Values estimated by a neural network for real and hypothetical materials:

rhombohedral MnNiO3 in R-3 was studied in ML-r²SCAN+U, where its hole mass parallel to the c-axis equals 4 m_e.

Within ML-DFT (r2SCAN), pinchite (Hg5O4Cl2) is found to have a hole mass parallel to the c-axis of 2.3 m_e.

trigonal Al2In4O9 in P-3c1 was studied in ML-DFT (r2SCAN), where its hole mass parallel to the c-axis equals 2.7 m_e.

Within ML-DFT (r2SCAN), Y2Sc4S9 in P-3c1 is found to have a hole mass parallel to the c-axis of 0.6 m_e.

orthorhombic NpLi2Te3 in Cmmm was studied in ML-DFT (r2SCAN), where its hole mass parallel to the c-axis equals 1.1 m_e.

Within ML-r²SCAN+rVV10, triclinic H14C18SO in P1 is found to have a hole mass parallel to the c-axis of 5 m_e.

Within ML-DFT (r2SCAN), tetragonal Au7Mo7GaIn7TbO45 in P42nm is found to have a hole mass parallel to the c-axis of 11 m_e.

monoclinic RbFr3Br4Cl24 in C2/m was studied in ML-r²SCAN+rVV10, where its hole mass parallel to the c-axis equals 5 m_e.

monoclinic SnAlPO6 in C2 was studied in ML-DFT (r2SCAN), where its hole mass parallel to the c-axis equals 3 m_e.

Within ML-r²SCAN+U, orthorhombic MoMnCuF4 in Imma is found to have a hole mass parallel to the c-axis of 7 m_e.

Within ML-DFT (r2SCAN), monoclinic Ag5SbS4Cl2 in P2/m is found to have a hole mass parallel to the c-axis of 1.6 m_e.

hexagonal BeY3BS7 in P63 was studied in ML-DFT (r2SCAN), where its hole mass parallel to the c-axis equals 1.0 m_e.

Within ML-r²SCAN+rVV10, trigonal AsSCl in P3m1 is found to have a hole mass parallel to the c-axis of 0.9 m_e.

orthorhombic Cu2NaCl3 in Cmcm was studied in ML-r²SCAN+rVV10, where its hole mass parallel to the c-axis equals 4 m_e.

orthorhombic Sn2Hf3O10 in Cmm2 was studied in ML-DFT (r2SCAN), where its hole mass parallel to the c-axis equals 3 m_e.

triclinic ScGd2AcTeSeS4 in P1 was studied in ML-DFT (r2SCAN), where its hole mass parallel to the c-axis equals 0.8 m_e.

orthorhombic Fr3VCl6·4H2O in Immm was studied in ML-r²SCAN+U, where its hole mass parallel to the c-axis equals 12 m_e.

Within ML-r²SCAN+rVV10, trigonal AlZnSeBr in P3m1 is found to have a hole mass parallel to the c-axis of 1.1 m_e.

tetragonal Bi2LaO4Cl in P4/mmm was studied in ML-DFT (r2SCAN), where its hole mass parallel to the c-axis equals 1.7 m_e.

Within ML-r²SCAN+U, tetragonal TiAuSbO6 in P42nm is found to have a hole mass parallel to the c-axis of 4 m_e.

orthorhombic RbBiS4C4N4 in P21212 was studied in ML-DFT (r2SCAN), where its hole mass parallel to the c-axis equals 5 m_e.

Within ML-r²SCAN+U, triclinic V4MgCu3O14 in P1 is found to have a hole mass parallel to the c-axis of 8 m_e.

rhombohedral IrScF6 in R-3 was studied in ML-DFT (r2SCAN), where its hole mass parallel to the c-axis equals 7 m_e.

Within ML-DFT (r2SCAN), triclinic Al9ScTm2C9 in P-1 is found to have a hole mass parallel to the c-axis of 0.7 m_e.

Within ML-r²SCAN+rVV10, orthorhombic CaBi3HRh3Br19 in Pmc21 is found to have a hole mass parallel to the c-axis of 7 m_e.

Rb2PdBr2F4 in Cm was studied in ML-DFT (r2SCAN), where its hole mass parallel to the c-axis equals 1.7 m_e.

tetragonal GaYO3 in P4212 was studied in ML-DFT (r2SCAN), where its hole mass parallel to the c-axis equals 4 m_e.

Within ML-DFT (r2SCAN), monoclinic C4H12N6 in P21/c is found to have a hole mass parallel to the c-axis of 4 m_e.

Ba2MnSe3F2 in Pnma was studied in ML-DFT (r2SCAN), where its hole mass parallel to the c-axis equals 6 m_e.

K2SiNi2Te4 in C2/m was studied in ML-r²SCAN+rVV10, where its hole mass parallel to the c-axis equals 2.1 m_e.

Within ML-r²SCAN+rVV10, tetragonal SrLiRbTe2 in I-4m2 is found to have a hole mass parallel to the c-axis of 0.9 m_e.

trigonal ZrNaCsCl6 in P-31c was studied in ML-r²SCAN+rVV10, where its hole mass parallel to the c-axis equals 18 m_e.